1. MgGa6Ag3Pt (Imm2, no. 44), (010)-oriented surface: ML-r2SCAN work function 4.3 eV
2. Mg4In5Al (P-1, no. 2), (100)-oriented surface: ML-r2SCAN work function 3.9 eV
3. Hf6InSb (Pm-3), (201) surface: ML-r2SCAN work function 3.9 eV
4. Sn3Sb (Pm-3n, no. 223), (111)-oriented surface: ML-r2SCAN work function 4.3 eV